Estimated by a model fitted to DFT

Crystal, Theory, Work of separation (WoS) [J/m²]
C15 ZrW2(100) covered by cubic ScSe(100), ML-predicted r²SCAN+rVV10, 2.83